Estimates for ideal, clean interfaces

ML-predicted r2SCAN+rVV10 gives a film of Cu (111) on K-terminated cubic perovskite-type KMgF3 (001) (remark: this method failed a lab check: a work of adhesion's change between two substrates) a work of separation of 0.3 J/m².